Neural-network predictions for known or invented materials.

1. Fm-3m CeO2(111) on F-43m InP(100): ML-r2SCAN+rVV10 with HSE06 band edges conduction band offset of CeO2 with respect to InP -0.15 eV